Surrogate-model predictions

compound & method & remark & work of separation W_sep [J/m2] \\
\hline
P6/mmm ThIr5(10-10) on Fm-3m Ca(111) & ML-r2SCAN+rVV10 & - & 3.33 \\
P-6m2 WN(0001) on Cmcm Ta3N5(001) & ML-r2SCAN+rVV10 & this method failed a lab check: work of separation & 3.97 \\
hexagonal MoSe2(0001)/cubic RbI(100) & ML-r2SCAN+rVV10 & - & 0.24 \\
hexagonal Nb3S4(11-20)/bcc Na(110) & ML-r2SCAN+rVV10 & - & 1.02 \\
V(110) on Mo2N(001) (anti-anatase structure) & ML-r2SCAN+rVV10 & this method has passed no lab check, and failed one on pairs that react & 4.98 \\
Fm-3m Ni(110) on Fm-3m Au(111) & ML-r2SCAN+rVV10 & - & 3.24 \\
rhombohedral AlF3(10-14)/orthorhombic BiInO3(010) & ML-r2SCAN+rVV10 & - & 1.11 \\
tetragonal PdHg(101)/orthorhombic CuSbS2(001) & ML-r2SCAN+rVV10 & this method failed a lab check: work of separation & 0.99 \\
tetragonal FePt(001)/tetragonal W2B(101) & ML-r2SCAN+rVV10 & - & 5.61 \\
rhombohedral PdCoO2(01-12)/rhombohedral RbTbSe2(10-14) & ML-r2SCAN+rVV10 & this method failed a lab check: work of separation & 0.78 \\
cubic MgPd(110)/rhombohedral Ni3C(11-23) & ML-r2SCAN+rVV10 & - & 3.09 \\
bcc Mo(110)/orthorhombic Ru5Si3(010) & ML-r2SCAN+rVV10 & - & 4.93 \\